Approximate values from a learned model for known or invented materials:

Within ML-HSE06, interstitial Ti in MnFe2TiO6 (R3) (remark: further charges may be stable) is found to have a (+1/0) defect level above the top of the valence band of 2.45 eV.

Nitrogen replacing silicon (NSi) in Ba6SiGe2Se12 (P-42m, tetragonal) was studied in ML-DD-RSH-CAM (remark: further charges may be stable), where its (+1/0) defect level above the top of the valence band equals 1.44 eV.

Within ML-HSE06, chlorine replacing oxygen (ClO) in In2Ti2O7 (C2/m, monoclinic) (remark: further charges may be stable) is found to have a (+1/0) defect level above the top of the valence band of 3.96 eV.

A vacancy on the fluorine sublattice (VF) in Sr3HfF10 (Cmcm, orthorhombic) was studied in ML-HSE06 (remark: further charges may be stable), where its (+1/0) defect level above the top of the valence band equals 7.83 eV.